Estimates from a network trained on simulations (not simulated directly).

interface between Pb(111) and VN(110) / ML-r²SCAN+rVV10 (remark: this method failed a lab check) / work of separation (WoS) 1.53 J/m2
interface between TiAl(101) and SrF₂(110) / ML-r²SCAN+rVV10 (remark: this method failed a lab check) / work of separation (WoS) 0.66 J/m2
interface between CoAl(110) and Pt-terminated PtCoO₂(0001) / ML-r²SCAN+rVV10 (remark: this method failed a lab check) / work of separation (WoS) 5.54 J/m2
interface between CuZn(110) and Y-terminated YB₂(112̄1) / ML-r²SCAN+rVV10 (remark: this method failed a lab check) / work of separation (WoS) 2.27 J/m2
interface between Pt₃Sn(111) and BaO(001) / ML-r²SCAN+rVV10 (remark: this method failed a lab check) / work of separation (WoS) 1.10 J/m2
Rh(001) on TaN(10−10) (tungsten carbide structure) / ML-r²SCAN+rVV10 (remark: this method failed a lab check) / work of separation (WoS) 3.29 J/m2
interface between RuAl(110) and TaN-terminated Ta₂N(112̄1) / ML-r²SCAN+rVV10 (remark: this method failed a lab check) / work of separation (WoS) 4.37 J/m2
interface between Al(111) and Sn-terminated Ti₂SnC(0001) / ML-r²SCAN+rVV10 (remark: this method failed a lab check) / work of separation (WoS) 1.67 J/m2
interface between Al(111) and Mo₂C(101) / ML-r²SCAN+rVV10 (remark: this method failed a lab check) / work of separation (WoS) 3.42 J/m2
interface between Ag(111) and ReO₃(110) / ML-r²SCAN+rVV10 (remark: this method failed a lab check) / work of separation (WoS) 0.69 J/m2
interface between Ru(0001) and MgO(110) / ML-r²SCAN+rVV10 (remark: this method failed a lab check) / work of separation (WoS) 2.16 J/m2
interface between Cd(0001) and rutile-type SiO₂(110) / ML-r²SCAN+rVV10 (remark: this method failed a lab check) / work of separation (WoS) 0.52 J/m2
Nb(110) on PtSi(011) (MnP structure) / ML-r²SCAN+rVV10 (remark: this method failed a lab check) / work of separation (WoS) 3.72 J/m2
interface between Sr(111) and YAlO₃(010) / ML-r²SCAN+rVV10 (remark: this method failed a lab check) / work of separation (WoS) 2.34 J/m2
interface between Al(111) and Ti₂N(101) / ML-r²SCAN+rVV10 (remark: this method failed a lab check) / work of separation (WoS) 2.77 J/m2
interface between Tl(0001) and corundum-type Al₂O₃(011̄2) / ML-r²SCAN+rVV10 (remark: this method failed a lab check) / work of separation (WoS) 0.53 J/m2
interface between Pt(001) and Mo₂N(100) / ML-r²SCAN+rVV10 (remark: this method failed a lab check) / work of separation (WoS) 4.22 J/m2
interface between Ir(111) and W₂B(101) / ML-r²SCAN+rVV10 (remark: this method failed a lab check) / work of separation (WoS) 5.57 J/m2
Cd(0001) on LiGaO2(100) (β-NaFeO2 structure) / ML-r²SCAN+rVV10 (remark: this method failed a lab check) / work of separation (WoS) 1.18 J/m2
interface between CuZn(110) and MgCO₃(101̄4) / ML-r²SCAN+rVV10 (remark: this method failed a lab check) / work of separation (WoS) 0.40 J/m2
interface between Rh(001) and W₂B(101) / ML-r²SCAN+rVV10 (remark: this method failed a lab check) / work of separation (WoS) 5.77 J/m2
CoAl(110) on Ta2O5(110) (B-type pentoxide structure) / ML-r²SCAN+rVV10 (remark: this method failed a lab check) / work of separation (WoS) 1.21 J/m2
interface between Sn(100) and MgCO₃(101̄4) / ML-r²SCAN+rVV10 (remark: this method failed a lab check) / work of separation (WoS) 0.33 J/m2
TiN(001) on Li2O(110) (antifluorite structure) / ML-r²SCAN+rVV10 (remark: this method failed a lab check) / work of separation (WoS) 1.05 J/m2
interface between TiAl(101) and W₂C(101) / ML-r²SCAN+rVV10 (remark: this method failed a lab check) / work of separation (WoS) 4.25 J/m2
interface between Ca(111) and Li₂SiO₃(100) / ML-r²SCAN+rVV10 (remark: this method failed a lab check) / work of separation (WoS) 0.51 J/m2
interface between NiAl(110) and Pd₂Si(112̄1) / ML-r²SCAN+rVV10 (remark: this method failed a lab check) / work of separation (WoS) 2.98 J/m2
interface between Ga(010) and LaInO₃(001) / ML-r²SCAN+rVV10 (remark: this method failed a lab check) / work of separation (WoS) 1.43 J/m2
interface between Ir(111) and N-terminated MoN(112̄0) / ML-r²SCAN+rVV10 (remark: this method failed a lab check) / work of separation (WoS) 2.40 J/m2
interface between Al₃Sc(111) and TiAl-terminated Ti₃AlN(001) / ML-r²SCAN+rVV10 (remark: this method failed a lab check) / work of separation (WoS) 2.56 J/m2
Ir(111) on MgTiO3(10−14) (ilmenite structure) / ML-r²SCAN+rVV10 (remark: this method failed a lab check) / work of separation (WoS) 1.20 J/m2
interface between Co(0001) and Ta₂C(0001) / ML-r²SCAN+rVV10 (remark: this method failed a lab check) / work of separation (WoS) 5.37 J/m2